Surrogate-model predictions

{"compound": "film of Ag2F (01-11) on ScAuSn (110)", "method": "ML-r2SCAN+rVV10", "remark": "this method failed a lab check: work of separation", "separation work [J/m2]": 2.6}
{"compound": "F-43m TiPtGe(110) on P4/nmm LaCuOSe(100)", "method": "ML-r2SCAN+rVV10", "separation work [J/m2]": 1.7}
{"compound": "film of Tc (0001) on YbIn (110)", "method": "ML-r2SCAN+rVV10", "separation work [J/m2]": 3.1}
{"compound": "film of ThTe (110) on Y2Si2O7 (110)", "method": "ML-r2SCAN+rVV10", "remark": "this method failed a lab check: work of separation", "separation work [J/m2]": 1.1}